ML estimates (not first-principles results).

ML-r²SCAN run on Ga3RhPd2F2Si (space group Amm2) finished: Drude plasma frequency = 3.86 eV